Task: estimate the ML-DFT-r2SCAN result for tetragonal Ga5AgY6 [I422].
Answer: resistivity at 300 K 103 μΩ cm